Machine-learning estimates, not calculations

ML-predicted HSE06 run on monoclinic HfO2, niobium substituting for hafnium next to tungsten substituting for hafnium finished: association energy for Nb_Hf(0) + W_Hf(0) → Nb_Hf–W_Hf(0) = 0.05 eV